Within ML-r2SCAN on a learned potential's paths, Sb vacancy migration in TaSbSe$_4$ (No. 52) (ion charge: 3, path: the easiest) is found to have a migration barrier of 1.08 eV. I4$_1$/amd WB(001) on a P4/nmm SrTiN$_2$(001) substrate was studied in ML-r2SCAN+rVV10 (remark: this method failed a lab check), where its work of separation equals 1.27 J/m². Within ML-r²SCAN, the (103) Ag$_4$Cu$_5$ surface (No. 139) is found to have a surface energy of 1.26 J/m2. amorphous Hf$_{0.4}$Sc$_{0.33}$Al$_{0.14}$Si$_{0.13}$O$_{0.792}$N$_{0.648}$ was studied in ML-r2SCAN+rVV10 (remark: a learned potential made the glass), where its Young's modulus equals 154 GPa. Zn$_5$Pd$_2$Ni (No. 139) was studied in ML-r²SCAN, where its energy of formation equals -0.37 eV/atom. P63/mmc Ti2AlN(10-10) on P42/mnm SnO2(101), fit 3 was studied in ML-r2SCAN+rVV10 with HSE06 band edges (remark: this method failed a lab check), where its electron barrier equals -0.32 eV. Sn$_2$SiSe$_4$ (No. 8) was studied in ML-r2SCAN+rVV10, where its energy of formation equals -0.41 eV/atom. Ga$_4$PtSc$_5$ (No. 123) was studied in ML-r²SCAN, where its bulk modulus equals 94 GPa.